ML estimates for materials that may not exist (not first-principles results)

Crystal & Space group & System & Theory & Remark & Result \\
\hline
orthorhombic Bi$_{2}$TeO$_{5}$(100)/orthorhombic silicon diselenide (010) heterojunction & - & - & ML-r2SCAN+rVV10 with HSE06 band edges & - & E$_{v}$(film) - E$_{v}$(substrate) 0.34 eV \\
Al0.5625Ga0.4375As0.6875Sb0.3125/GaSb on AlAs0.25Sb0.75(001) & - & - & ML-HSE06 + SOC & this method failed a lab check & E$_{c}$(second layer) - E$_{c}$(first layer) 0.09 eV \\
amorphous ITZO (Zn:Sn:In = 38:35:27) & - & - & ML-r2SCAN+rVV10 & a learned potential made the glass & Young's modulus of elasticity 112 GPa \\
Y$_{2}$O$_{3}$ & No. 62 & yttrium-site iridium & ML-HSE06 & further charges may be stable & (1+/0) charge transition level above the VBM 1.61 eV \\
ThPI & No. 166 & phosphorus-site nitrogen & an ML model of the study of a defect (r2SCAN+rVV10, against HSE06's band edges) & further charges may be stable & mid-gap defect formation energy in the most favourable chemical-potential limit 0.92 eV \\
Zr & No. 191 & nickel dissolved at low concentration & ML-r2SCAN & - & enthalpy of solution from the pure element 0.53 eV \\
Mn2AlFe8Co4Ag3 & Immm & - & ML-r2SCAN & - & ω$_{p}$ 4.93 eV \\
Ta-Hf-Fe-Ni glass (22 at.% Hf, 15 at.% Fe and 13 at.% Ni, balance Ta) & - & - & ML-r2SCAN & a learned potential made the glass & ρ 14.34 g/cc \\
Zn$_{2}$Ge & No. 225 & zinc-site lithium, in the growth that favours it most & ML-r2SCAN with HSE06 band edges & further charges may be stable & defect formation energy E^f for a mid-gap Fermi level -0.09 eV \\
Zr$_{2}$TiMnC$_{3}$ & No. 12 & - & ML-r2SCAN & - & intrinsic resistivity at 300 K 46.1 μΩ·cm \\
LiBiSeS(10$\bar{1}$7) slab & No. 160 & - & ML-r2SCAN+rVV10 & - & VBM depth below vacuum 5.08 eV \\
Pt & Fm-3m & dilute Y solute & ML-r2SCAN & - & enthalpy of solution from the pure element -3.85 eV \\
Sc$_{3}$PdPt$_{2}$Ti$_{3}$(10$\bar{1}$2) slab & No. 162 & - & ML-r2SCAN & - & WF 3.63 eV \\
MgPd$_{2}$Zn & No. 139 & - & ML-r2SCAN & - & shear modulus of elasticity 52 GPa \\
SrSO$_{4}$ & No. 62 & strontium-site lithium & ML-r2SCAN with HSE06 band edges & further charges may be stable & (0/1-) charge transition level above the VBM 1.58 eV \\
amorphous Ti$_{0.8}$La$_{0.2}$O$_{1.9}$/germanium heterojunction & - & - & ML-r2SCAN with hybrid band edges & a learned potential made the glass; this method failed a lab check & CBO (barrier for electrons) 1.45 eV \\
Sc3RuC4 on Ge(111) & - & - & ML-r2SCAN & - & interface energy per unit area 0.04 J/m² \\
GaO & C2/m & - & ML-rev-vdW-DF2 & - & estimated electronic band gap 1.54 eV \\
Hf2N2S & P-3m1 & - & ML-r2SCAN & - & low-frequency dielectric constant 22.0 \\
InHBr$_{2}$ in bilayer form & - & - & ML-r2SCAN+rVV10 & this method failed a lab check & ideal work of separation 0.179 J/m² \\
orthorhombic magnesium silicon nitride (010)/trigonal lanthanum oxysulfide (0001) heterojunction & - & - & ML-r2SCAN+rVV10 with HSE06 band edges & - & E$_{v}$(film) - E$_{v}$(substrate) 0.33 eV \\
ScHfNbO$_{6}$ & No. 102 & - & ML-HSE06 & - & formation energy from the elements -3.34 eV per atom \\
Ba2As2O7 & Cmc21 & (100) surface, from the bulk band edges & ML-r2SCAN & - & VBM depth below vacuum 5.66 eV \\
Ra$_{4}$SrCa$_{3}$Ge$_{4}$ & No. 216 & - & ML-DD-RSH-CAM with spin-orbit coupling & - & estimated electronic band gap 0.62 eV \\
cubic ZrRu(100)/monoclinic LiTa$_{3}$O$_{8}$(010) interface & - & - & ML-r2SCAN+rVV10 & this method failed a lab check & work of separation W$_{sep}$ 2.29 J/m² \\
LaCrO₄Br(001) surface & C2/m & from the bulk band edges & ML-r2SCAN & - & VBM depth below vacuum 7.49 eV \\
BaSrAgIn & Amm2 & - & ML-r2SCAN & - & estimated electronic band gap 0.00 eV \\
Pd$_{4}$FeAl & No. 124 & - & ML-r2SCAN & - & ω$_{p}$ 4.47 eV \\
Ca$_{20}$Pd$_{9}$Si$_{3}$O$_{44}$(010) slab & No. 1 & - & ML-r2SCAN & - & surface energy γ 1.11 J/m² \\
RbLuO$_{2}$ & No. 166 & - & ML-r2SCAN & - & m$_{h}$ 2.01 m₀ \\
Ba$_{2}$Au$_{2}$Sn & No. 15 & - & ML-r2SCAN & - & ω$_{p}$ 1.51 eV \\
amorphous IGTO (In:Sn:Ga = 86:10:4) & - & - & ML-r2SCAN+rVV10 & a learned potential made the glass & Young's modulus of elasticity 111 GPa \\